Neural-network predictions for known or invented materials.

ML-r2SCAN with HSE06 band edges predicts that the interface between ZrCr2 and GaAs (110) (remark: this method failed a lab check) has a Schottky barrier to the conduction band of 0.47 eV.

ML-r²SCAN predicts that the (1-10) surface of ZnGa2Te4 in P-1 (from the bulk band edges) has an ionisation energy of 5.31 eV.

ML-r2SCAN with HSE06 band edges gives N on O's site in MgZn7O8 in Cm (remark: further charges may be stable) a (−/0) CTL above the VBM of 1.68 eV.

ML-r²SCAN gives the (001) surface of K3Mg2SbO6 in C2/m a specific surface energy of 0.75 J m-2.

ML-r2SCAN+rVV10 on a learned potential's paths gives migration of the S vacancy in Sc5AsS4 in C2/m, #12 (path: the easiest) a migration energy ΔEm of 2.52 eV.

ML-HSE06 + SOC predicts that In0.5625Ga0.4375As/Zn0.6875Cd0.3125Se on InP(001) (remark: this method failed a lab check) has a valence band offset ΔEv (positive if lower in Zn0.6875Cd0.3125Se) of 0.79 eV.

ML-HSE06 + SOC predicts that In0.75Al0.25P/GaAs0.0625Sb0.9375 on GaAs0.0625Sb0.9375(001) (remark: this method failed a lab check) has a conduction band offset ΔEc (positive if lower in In0.75Al0.25P) of 0.13 eV.

ML-r2SCAN+rVV10 with HSE06 band edges gives R-3m NaInSe2(10-14) on Fm-3m BaTe(100) a valence band offset ΔEv (positive if lower in BaTe) of -0.69 eV.

ML-r2SCAN+rVV10 predicts that P0.4Al0.33Si0.27O2.03 glass (remark: a learned potential made the glass) has a ρ of 2.41 g/cm³.

ML-r2SCAN, from the Fermi surface predicts that Dy3Al4 in Immm has a ⟨ωp⟩ of 3.35 eV.

an ML model of a dielectric-dependent hybrid + SOC predicts that the interface of NaSbO3 with YScO3 grown on Ba0.5Pb0.5TiO3(001) (remark: this method failed a lab check) has a conduction band offset ΔEc (positive if lower in NaSbO3) of 3.95 eV.

ML-r2SCAN+rVV10 gives C16H14INS in P-1, #2 a hole eff. mass of 7.9 mₑ.